Estimates for ideal, clean interfaces

tetragonal Na2HgO2(001)/cubic BaO(100) stack / surrogate r2SCAN+rVV10 / work per unit area to separate the interface into two free surfaces: 0.57 J/m²